Estimated by a model fitted to DFT

When B substituting for Si adjacent to Cl occupying one C site in 3C-SiC (F-43m) is calculated with ML-predicted HSE06, the binding energy (positive if they attract) (between neutral defects) is 4.03 eV.
When Y-site W with an adjacent Y vacancy carrying total charge 0 in Y2O3 (bixbyite) is calculated with ML-r2SCAN, the migration barrier is 3.26 eV.
When a vacancy on the Hf site beside substitutional In on the Hf sublattice in HfO2 (Pca21) is calculated with ML-predicted HSE06 (remark: shallow levels aren't counted), the CBM-referenced depth of ε(-1/-2) is 4.21 eV.
When a missing O atom beside a C atom occupying an O site in α-BeO is calculated with surrogate HSE06 (remark: shallow levels aren't counted), the transition level above valence band (+3/+2) is 1.49 eV.